Machine-learning estimates, not calculations

{"compound": "film of hexagonal PtSn (10-11) on cubic CoSi2 (110)", "method": "estimated r²SCAN+rVV10", "work of separation [J/m2]": 2.78}
{"compound": "film of monoclinic CoGe (100) on rhombohedral CaPtF6 (01-12)", "method": "estimated r²SCAN+rVV10", "remark": "this method failed a lab check: work of separation", "work of separation [J/m2]": 0.79}